At the ML-DFT (r2SCAN) level, K₄SnSe₄ (space group P4̄3n) shows an ε∞ of 3.73.
At the ML-DFT (r2SCAN) level, RhIr₅(001) surface (space group P4/mmm) shows a r²SCAN adsorption energy of H of -0.66 eV.